# Values estimated by a neural network for real and hypothetical materials

When dilute-limit Sn incorporation in C in P6$_3$/mmc is calculated with ML-r²SCAN+rVV10, the E$_{sol}$ relative to the pure solute element is 7.28 eV.
We ran ML-r²SCAN+rVV10 on Na$_4$OBr in C2/c and found that its plasma energy is 2.35 eV.
When MgSe (1 1 1) in P4/nmm (from the bulk band edges) is calculated with ML-DFT-HSE06, the IP is 5.92 eV.
We ran ML-DFT-r2SCAN on Zn3(AsO4)2 in C2/c (at 300 K) and found that its k$_L$ (no isotope scattering) is 2.37 W/(m K).
We ran ML-DFT-r2SCAN on V$_3$Nb$_8$N$_{12}$ in P$\bar{3}$1m and found that its estimated band-gap energy is 0.00 eV.
We ran ML-r²SCAN, from the Fermi surface on Mo3Te4 in R-3 and found that its mean plasma energy ħω_p is 1.01 eV.
When the GaN/Zn$_{0.75}$Mg$_{0.25}$O heterojunction on ZnO(10$\bar{1}$0) is calculated with ML-HSE06 + spin-orbit coupling (remark: this method failed a lab check), the valence band discontinuity ΔE$_v$ (positive if higher in the first layer) is 0.21 eV.
When Pd$_9$Cr$_2$Te (1 0 3) in P4/mmm is calculated with ML-DFT-PBEsol, the workfunction is 4.81 eV.